Surrogate-model predictions

crystal, method, remark, separation work [J m⁻²]
trigonal Sc2C (10-10)/rhombohedral MoS2 (0001) interface, ML-estimated r2SCAN+rVV10, this method failed a lab check: work of separation, 1.74